Please note that all values here are machine-learned estimates of the indicated method's results, not actual calculations or measurements. Some random noise has been added.

System: a complex of Al substituting for Cd and interstitial C in CdTe; functional: ML-HSE06; E$_b$ for neutral defects (positive means attraction): 1.7 eV.
The ML-r2SCAN+rVV10 result for the interfacial work of separation of Os(0001)/TiO$_2$(100) (rutile structure) with boron at a coverage of 0.40 ML between film and substrate (remark: this method failed a lab check: a work of adhesion's change between two substrates) is about 1.83 J m⁻².
For a system consisting of W(110) on TaN-ended Ta$_2$N(10$\bar{1}$1) (ε-Fe2N type) with 2.8 boron atoms per square nanometre trapped beneath the film (remark: this method has passed no lab check, and failed one on pairs that react), the ML-r2SCAN+rVV10 work of adhesion (energy per area to part the interface into relaxed surfaces, leaving the impurity where the energy is lower) is 4.1 J m⁻².
We consider an interface between Ta$_2$Co and Si(111) containing the carbon-on-Si substitution (remark: an idealized interface), for which the ML-r2SCAN segregation energy (dopant energy at the best interface site minus that inside the semiconductor) is -0.1 eV.
The interface segregation energy for an interface between NbIr$_3$ (relaxed from COD 1538111) and Ge(100) containing beryllium substituting for Ge (remark: an idealized interface), according to ML-r2SCAN, is -1.1 eV.
The predicted interfacial work of separation for an overlayer of In(101) on VC(110) (rock salt type) with 8.3e14 magnesium atoms per square centimetre at the buried interface (remark: not checked against measurements), using ML-r2SCAN, is 1.34 J m⁻².
Q: What is the ML-HSE06 overall cluster binding energy (all species neutral, positive when more stable than the fully separated parts) for the Ga2C2V cluster in diamond cubic Si (Fd-3m, no. 227)? A: 3.27 eV.
For Pt(001) on Pd-ended PdCoO$_2$(0001) (delafossite type) with a sheet density of 1.3e15 oxygen atoms per cm² trapped beneath the film (remark: this method has passed no lab check, and failed one on pairs that react), the relaxed film-substrate work of separation at the ML-r2SCAN+rVV10 level of theory is 3.47 J m⁻².
The ML-r2SCAN value of the best-site segregation energy (interface minus semiconductor interior) for the scandium interstitial in the interfacial region of VSi$_2$/Si(110) (remark: an idealized interface) is -2.89 eV.
Note that the ML-HSE06 binding energy of the added interstitial for a monovacancy with three Be substituted in its first shell in diamond-cubic Ge (Fd-3m, #227) after capturing one titanium atom in an interstitial position (remark: all defects neutral) is 2.41 eV.
The short answer is that the ML-HSE06 E_bind (neutral pair from neutral constituents, energy cost of separating the pair) for fluorine substituting for nitrogen next to fluorine substituting for nitrogen (F_N–F_N) in BN (F-43m, No. 216) is 0.9 eV.
